Machine-learning estimates for materials that may not exist

an ML model of a learned potential run on amorphous Sb21Si24Se44S11 finished: density = 3.66 g/cm³
ML-HSE06+SOC run on ZnO/Mg0.25Zn0.75O on In0.0625Al0.9375N(10−10) (remark: this method failed a lab check) finished: hole barrier from the first layer into the second = 0.23 eV
ML-r2SCAN+rVV10 run on single-layer SnS2 in contact with RhTe2 finished: unrelaxed work of separation = 0.26 J/m²
ML-r2SCAN meta-GGA run on Mo2ZnN (molybdenum zinc nitride) [P6_3/mmc], (10-11) surface finished: surface energy = 1.83 J/m²